ML estimates for real and hypothetical materials (not simulated directly).

At the ML-r2SCAN+U level, SrCoGe2O6(010) in #15 shows an average surface stress (f_xx + f_yy)/2 (positive in tension) of 0.68 N/m.